Estimates, from a fitted model

Columns: ML-estimated atomic volume [Å³]; ML-estimated melting point [kelvins]; ML-estimated rigidity modulus [gigapascals]; ML-estimated Debye temperature [K]; ML-estimated heat of formation [eV/atom]
Pr4Au2O9 = 14.91, 1892, 55, 327, -2.6
FeCaC2O3F5 = 13.13, 815, 21.6, 370, -2.4
CuHfAs₂ = 17.19, 1471, 49.5, 276, -0.65
NaBaAs = 30.0, 1372, 21.2, 228, -1.0
TaP₃ = 15.77, 1704, 95, 468, -0.58
LiHf₂O₅ = 12.33, 2296, 70, 422, -3.5
ordered Mg₀.₅Cd₀.₅Se = 27.0, 1465, 15.7, 211, -1.1
FeSr₂Na₂P₃O₁₂ = 12.54, 1331, 39.6, 466, -2.7
TbCdAsO = 19.00, 1757, 40.0, 276, -1.9
ZrNa₈As₄ = 25.1, 1167, 15.9, 270, -0.67
CrEu₂C₃ = 15.41, 1709, 51, 324, -0.29
VH14C5NO4 (P21) = 8.67, 412, 9.5, 354, -0.52
NiNaBN₂O₁₁ = 13.48, 515, 13.1, 313, -0.72
TlTaS₂ = 21.2, 1443, 23.6, 162, -1.0
Zn₄P₆SN₁₂ = 11.86, 1608, 84, 649, -0.70
RbDyH₂C₂SO₉ = 12.80, 863, 16.9, 313, -1.9